Estimates, from a fitted model

# ML-estimated elastic constant C44 [GPa]; ML-estimated θ_D [K]
Fe0.0625Mn1.1875Si is 110 618
Ho2O11Ti4 is 79 524
P2Tb is 52 361
Ca4F6O (space group No. 137) is 42.5 498
InAsS4 is 19.4 203
Ce0.08Lu0.92Ni2B2C is 64 397
K2PdBr0.79Cl3.21 is 7.4 180
B2LuSi2 is 91 497
Br20FeK6S3 is 7.1 135
AgFe (space group No. 221) is 65 274
Ga0.67Al0.33Sb is 38.0 279
Cl10NaYb3 is 12.2 200
LiIrSb6 is 31.6 233
GaB2Mo5 is 154 480
As2MnO9Pb3 is 30.5 263
F2 is 1.66 157
F7GeRb3 (space group No. 127) is 12.6 241
Bi3S8Tc is 17.7 199
N3Si is 62 741
Fe0.1Pt0.9 (space group No. 225) is 99 253
Mo3Sb6.5Te0.5 is 68 285
Al23Mn23Rh54 (space group No. 225) is 109 356
Zn0.74Fe0.18Mg0.08Al2S3.95O0.05 is 45.5 405
LiRuO2 is 54 461